Neural-network predictions for possibly hypothetical materials (not simulated directly):

When La3NTe3 (No. 14) is calculated with ML-r2SCAN+rVV10, the effective mass of holes is 0.8 m₀.